Surrogate-model predictions

formula & symmetry & case & theory & remark & result \\
\hline
rock-salt magnesia & - & titanium–titanium defect pair (Ti$_{Mg}$–Ti$_{Mg}$) & ML-HSE06 & - & E$_{bind}$ (positive means attraction) for neutral defects 0.35 eV \\
α-quartz silicon dioxide & P3$_{2}$21, #154 & scandium–germanium defect pair (Sc$_{Si}$–Ge$_{Si}$) & surrogate HSE06 & - & E$_{bind}$ (positive means attraction) for Fermi energy at mid-gap -0.02 eV \\
θ-aluminum oxide & C2/m, #12 & As$_{i}$ migration, 5+ charge state & ML-r2SCAN & - & migration barrier 2.15 eV \\
germanium-I & - & germanium–carbon defect pair (Ge$_{i}$–C$_{Ge}$) & surrogate HSE06 & shallow levels aren't counted & transition level (+2/0) above E$_{v}$ 0.26 eV \\
monoclinic zirconium dioxide & - & germanium–barium defect pair (Ge$_{Zr}$–Ba$_{Zr}$) & estimated HSE06 & - & E$_{bind}$ (positive means attraction) for Ba$_{Zr}$[0] + Ge$_{Zr}$[0] ⇌ (Ba$_{Zr}$-Ge$_{Zr}$)[0] 1.46 eV \\
h-boron nitride & - & chlorine–arsenic defect pair (Cl$_{N}$–As$_{N}$) & estimated HSE06 & - & E$_{bind}$ (positive means attraction) for As$_{N}$[0] + Cl$_{N}$[+1] ⇌ (As$_{N}$-Cl$_{N}$)[+1] 0.67 eV \\
zircon (ZrSiO$_{4}$) & - & vacancy–germanium defect pair (V$_{Zr}$–Ge$_{Zr}$) & ML-HSE06 & - & E$_{bind}$ (positive means attraction) for Fermi energy at mid-gap 0.37 eV \\
cubic yttria & - & sodium–indium defect pair (Na$_{Y}$–In$_{Y}$) & surrogate HSE06 & - & E$_{bind}$ (positive means attraction) for neutral defects 0.43 eV \\
wurtzite gallium(III) nitride & P6$_{3}$mc, #186 & hydrogen–tellurium defect pair (H$_{i}$–Te$_{N}$) & surrogate HSE06 & - & E$_{bind}$ (positive means attraction) for neutral defects 1.75 eV \\
zinc-blende aluminum arsenide & F$\bar{4}$3m, #216 & Si$_{i}$ migration, neutral charge state & estimated r2SCAN & - & migration barrier 0.84 eV \\
antiferrodistortive STO & - & nitrogen–boron defect pair (N$_{O}$–B$_{Ti}$) & estimated HSE06 & - & E$_{bind}$ (positive means attraction) for neutral defects 1.64 eV \\
rutile stannic oxide & - & silicon–calcium defect pair (Si$_{Sn}$–Ca$_{Sn}$) & ML-estimated HSE06 & shallow levels aren't counted & double donor level (+2/+1) above E$_{v}$ 0.03 eV \\
bixbyite indium(III) oxide & Ia$\bar{3}$, #206 & Lu$_{i}$ migration, 3+ charge state & surrogate HSE06 & - & migration barrier 1.77 eV \\
4H-silicon carbide & - & selenium–gallium defect pair (Se$_{Si}$–Ga$_{Si}$) & estimated HSE06 & shallow levels aren't counted & acceptor level (0/-1) above E$_{v}$ 2.62 eV \\
monoclinic hafnia & - & complex of the vanadium interstitial and a silver-for-hafnium substitution & ML-HSE06 & shallow levels aren't counted & donor level (+1/0) above E$_{v}$ 1.19 eV \\
β-silicon nitride & P6$_{3}$/m, #176 & selenium–calcium defect pair (Se$_{N}$–Ca$_{Si}$) & estimated HSE06 & shallow levels aren't counted & double donor level (+2/+1) above E$_{v}$ 0.04 eV \\